Neural-network predictions for real and hypothetical materials (not simulated directly).

| Crystal | Theory | Remark | Modulus of elasticity [GPa] |
|---|---|---|---|
| Se61In21As18 glass | ML-r²SCAN+rVV10 | a learned potential made the glass | 24 |
| amorphous Sn83Ga17 oxide | ML-r²SCAN+rVV10 | a learned potential made the glass | 130 |
| amorphous Hf47Zr41Nb12 oxide | ML-r²SCAN+rVV10 | a learned potential made the glass | 137 |
| HfO2-doped Ta2O5 glass (23 mol% HfO2) | ML-r²SCAN+rVV10 | a learned potential made the glass | 97 |